Properties predicted by machine learning for real and hypothetical materials:

Formula, Symmetry, System, Method, Remark, Result
Au(111) on LaScO3(010) (orthorhombic perovskite structure), -, -, ML-r2SCAN+rVV10, this method failed a lab check, work of separation 1.03 J/m2
TmAu(110) (Pm-3m) deposited on ZrS2(0001) (P-3m1), -, -, ML-r2SCAN+rVV10 with HSE06 band edges, this method failed a lab check; 4f levels left out, electron barrier height 0.21 eV
Hf5Ru4Ir, P4/mmm, -, ML-r2SCAN meta-GGA, -, predicted Eg 0.00 eV
Ba2MgBiSb, Cmc21, Ca incorporated on the Ba sublattice (CaBa), ML-HSE06 hybrid DFT, further charges may be stable, (1+/0) defect level above the top of the valence band 0.01 eV
interface between NbRh3 and Si(001), -, -, ML-r2SCAN meta-GGA, -, energy per unit interface area -0.83 J/m2
Cu2MnTe3, Imm2, -, ML-r2SCAN meta-GGA, -, G 12.0 GPa
In2Si3B2, Pm, (110) surface, ML-r2SCAN meta-GGA, -, work function φ 4.32 eV
Ba5Si2Te3, Pmmn, -, ML-r2SCAN meta-GGA, -, predicted Eg 0.08 eV
HgIn4P4S, I-4, Mg incorporated on the In sublattice (MgIn), "an ML model of the study of a defect (r2SCAN, against HSE06's band edges)", further charges may be stable, "defect formation energy for a midgap Fermi level, minimized over the allowed atomic chemical potentials 1.32 eV"
Ba6Sn2Ir, P21/c, -, ML-r2SCAN meta-GGA, -, predicted Eg 0.00 eV
"InAs–Al0.25Ga0.75As heterointerface, pseudomorphic on GaAs(110)", -, -, ML-HSE06 + SOC, this method failed a lab check, Ev(InAs) - Ev(Al0.25Ga0.75As) 0.57 eV
ordered In0.875Ga0.125As, F-43m, As-on-In antisite defect (AsIn), "an ML model of the study of a defect (r2SCAN+rVV10, against HSE06's band edges)", further charges may be stable, "defect formation energy for a midgap Fermi level, minimized over the allowed atomic chemical potentials 0.87 eV"
CoSi2 on CdZnTe2(110), -, -, ML-r2SCAN meta-GGA, -, energy per unit interface area 1.54 J/m2
"In0.6875Ga0.3125As0.75P0.25–In0.0625Al0.9375As heterointerface, pseudomorphic on InP(001)", -, -, ML-HSE06 + SOC, this method failed a lab check, Ec(In0.0625Al0.9375As) - Ec(In0.6875Ga0.3125As0.75P0.25) 0.66 eV
chromium, P63/mmc, Sn as a dilute alloying solute, ML-r2SCAN meta-GGA, -, solution energy E_sol (elemental solute reference) 0.79 eV
RbNdSe2, R-3m, at 300 K, ML-r2SCAN+rVV10, -, κL (isotopically pure) 3.3 W m⁻¹ K⁻¹
BaPdS2, Cmcm, "(010) slab, from the bulk band edges", ML-r2SCAN+rVV10, -, ionization potential 3.56 eV
VWO5F, Pc, -, ML-r2SCAN+U, -, predicted Eg 2.16 eV
Be in Pt at 500 K, -, -, ML-r2SCAN meta-GGA, -, free energy of grain boundary segregation -0.41 eV
a-AlTmO3–GaN interface, -, -, ML-r2SCAN with hybrid band edges, a learned potential made the glass; this method failed a lab check; 4f levels left out, Ec(AlTmO3) - Ec(GaN) 1.96 eV
TbHg(110) (Pm-3m) deposited on Si2CN4(100) (Aea2), -, -, ML-r2SCAN+rVV10 with HSE06 band edges, this method failed a lab check; 4f levels left out, electron barrier height 2.61 eV
K6Sc8Se4S3O2, P1, (01-1) slab, ML-r2SCAN meta-GGA, -, surface energy γ 0.30 J/m2
amorphous Ta13.1Zr12.8Nb4.6O69.6, -, -, ML-r2SCAN+rVV10, a learned potential made the glass, formation energy -3.25 eV atom⁻¹
KLuF4, P4/nbm, -, ML-r2SCAN meta-GGA, -, static dielectric constant κ 7.2